Estimated by a model fitted to DFT

Within ML-estimated HSE06, the Se_O-Fe_i pair in monoclinic HfO2 is found to have a fixed-charge binding energy for Se_O(0) + Fe_i(+1) → Se_O–Fe_i(+1) of 0.37 eV.

The 1NN complex of the Ba_W substitutional defect with substitutional Mo on the W site in bulk 2H-WSe2 was studied in estimated HSE06, where its binding energy (positive if they attract) (Ba_W(-3) + Mo_W(0) → Ba_W–Mo_W(-3)) equals -0.09 eV.

Within surrogate HSE06, one Cl atom in an interstitial position as a nearest neighbour of Pt on the Si sublattice in 4H-SiC (remark: shallow levels aren't counted) is found to have a ε(+1/0) − E_V of 0.92 eV.

Within ML-HSE06, a complex of P in place of one Al atom and an O_i interstitial in α-Al2O3 (remark: shallow levels aren't counted) is found to have an energy of the -2/-4 transition above the valence band top of 6.79 eV.